Surrogate-model predictions

{"formula": "rhombohedral LaAlO3", "sg": "R-3c", "case": "As on La's site next to P on O's site", "xc": "ML-HSE06", "pair binding energy at total charge +3 [eV]": 1.84}
{"formula": "wurtzite ZnO", "sg": "P63mc", "case": "Na substituting for Zn immediately neighbouring K occupying one Zn site", "xc": "ML-HSE06", "binding energy of the pair in charge state 0 [eV]": 0.77}
{"formula": "4H-CSi", "case": "vanadium dopant on a C site adjacent to a Li interstitial defect", "xc": "ML-HSE06", "binding energy Eb for (vanadium_C-Li_i)^•• from vanadium_C^• + Li_i^• (energy cost of separating the pair) [eV]": 0.2}
{"formula": "MgO", "sg": "Fm-3m", "case": "C on O's site next to Sc on Mg's site", "xc": "ML-predicted HSE06", "remark": "shallow levels aren't counted", "+5/+3 level relative to the VBM [eV]": 1.15}
{"formula": "α-Al2O3", "case": "first-neighbour pair formed by the K_i defect and a vacancy on the O sublattice", "xc": "ML-HSE06", "remark": "shallow levels aren't counted", "E_C − ε(+2/+1) [eV]": 4.92}
{"formula": "zinc-blende GaAs", "case": "Ti_Ga substitution beside carbon replacing an arsenic atom", "xc": "ML-estimated HSE06", "complex binding energy with E_F at the valence band's top [eV]": 0.37}
{"formula": "zinc-blende GaSb", "sg": "F-43m", "case": "Be_i-K_i complex", "xc": "estimated HSE06", "energy lowering upon pairing, Be_i(0) + K_i(+1) → Be_i–K_i(+1) [eV]": 0.3}
{"formula": "SiO2", "case": "interstitial Ga [+1], α-quartz", "xc": "ML-predicted r2SCAN", "migration barrier [eV]": 0.39}